| Crystal | Theory | Remark | Work of separation [J/m²] |
|---|---|---|---|
| F4̄3m GaSb(110) covered by Pmn2₁ Cu₂MgSiS₄(110) | ML-r2SCAN+rVV10 | this method failed a lab check | 0.3 |
| C2/m Ni3Sn4(100) on P42/mnm SnO2(100) | ML-r2SCAN+rVV10 | this method failed a lab check | 1.6 |